Calculated results with some random noise added

formula; symmetry; case; functional; result
monoclinic HfO2; P21/c; 1NN complex of the Nb-on-Hf substitution with La on the Hf sublattice; approximate HSE06; transition level below conduction band (-1/-2) 0.77 eV
silicon; -; 1NN complex of Bi occupying one Si site with Si at an interstitial site; approximate HSE06; transition level below conduction band (+3/+1) 0.56 eV